Estimates, from a fitted model

For each compound: ML-estimated linear thermal expansion coefficient [10⁻⁶/K]; ML-estimated mean atomic volume [Å³]
Zr2Al0.38Sb0.62C: 8.5 17.26
Sc0.8Zr0.2Al3: 15.3 17.50
Co4SiC4: 9.0 9.19
Rb3O4: 34.7 21.1
CaCu3Ti3.53Ni0.47O12: 9.8 10.03
P6_3/mmc VPbS2: 14.2 19.89
MgNiP4O12: 10.2 11.72
NaAlGe3O8: 8.2 12.58
Al1.7Fe0.3O3: 6.5 9.31
Tb4GdFeO9: 8.4 13.57
W3Ge: 6.0 15.20
DyRh3C0.75N0.25: 8.8 14.06
Sr0.96Ba0.04Y2Si2O8: 7.6 13.20
Ga2MoSe6: 11.8 25.4
Y4Hf2Zr3Se6S10: 8.9 24.3
YbScGe: 12.8 22.8